Machine-learning estimates, not calculations

Task: estimate the surrogate r²SCAN+rVV10 result for Ti-terminated Ti5Si3(0001) with a Cu(001) overlayer (remark: this method has passed no lab check, and failed one on pairs that react).
Answer: ideal work of separation 3.61 J m⁻²

Q: What does surrogate r²SCAN+rVV10 give for Ir3Si(110) on top of Ni3N(0001)?
A: The ideal work of separation is 4.9 J m⁻².